Output of a DFT surrogate (not simulated directly):

| formula | symmetry | system | theory | workfunction [eV] |
|---|---|---|---|---|
| (13-1) Hf2GeTi3 surface | #8 | - | ML-r²SCAN | 3.86 |
| (210) CuBa surface | #221 | - | ML-r²SCAN | 2.27 |
| (001) Al16Sm3LaCa4 surface | #115 | - | ML-PBEsol | 2.87 |
| (010) RhNi5Ge2 surface | #55 | - | ML-r²SCAN | 4.52 |
| (0001) CuSn2Li2 surface | #166 | - | ML-r²SCAN | 3.20 |
| (10-13) WTiC2 surface | #194 | - | ML-r²SCAN | 3.93 |
| (20-25) Cr3TiEuAs5 surface | #166 | - | ML-PBEsol | 4.35 |
| (113) Pt15Pd2Al4 surface | #99 | - | ML-r²SCAN | 5.25 |
| (100) InAg2Ca surface | #225 | - | ML-r²SCAN | 3.73 |
| (001) NiTh2P surface | #11 | - | ML-r²SCAN | 2.58 |
| Hf6Zn5Cu | Immm | (011) surface | ML-r²SCAN | 3.89 |
| (40-1) Zn3IrLa3 surface | #12 | - | ML-r²SCAN | 2.88 |